Estimates from a network trained on simulations for possibly hypothetical materials (not first-principles results)

cubic ScSb(100)/hexagonal MoS₂(0001) by ML-r²SCAN+rVV10 with HSE06 band edges (remark: this method failed a lab check) -> Φ_Bn 0.31 eV
hexagonal Ti₅Si₃(101̄0)/half-Heusler YNiSb(110) by ML-r²SCAN+rVV10 with HSE06 band edges (remark: this method failed a lab check) -> Φ_Bn 0.20 eV